Within ML-HSE06, Mn2IrO6 (space group P-1, #2) is found to have a predicted energy band gap of 0.82 eV. Within ML-HSE06, Ra2Hf3Be2Si4N12 (space group P-62c) is found to have a predicted energy band gap of 2.75 eV. C6H16ClN (space group P31c, #159) was studied in ML-HSE06, where its predicted energy band gap equals 7.07 eV. Within ML-GW (G0W0@r2SCAN), CaZn2PbWO7 (space group P-1, #2) is found to have a predicted energy band gap of 4.36 eV.